Estimated by a model fitted to DFT

We ran ML-estimated HSE06 on Mg on Si's site next to N on Si's site in 4H-SiC (P63mc) (remark: shallow levels aren't counted) and found that its thermodynamic charge transition level (0/-1) from the valence band is 0.83 eV. When one F atom in an interstitial position with one Co atom in an interstitial position as its nearest neighbour in monoclinic HfO2 is calculated with ML-predicted HSE06 (remark: shallow levels aren't counted), the transition level above valence band (0/-1) is 4.32 eV.